# Estimates from a network trained on simulations for real and hypothetical materials

CsMoO2(PO4) (No. 70), (111) facet; ML-DFT (r2SCAN); ionization energy 6.5 eV
Ca4Ga2Si5 (No. 10); ML-DFT (r2SCAN); ω_p 3.4 eV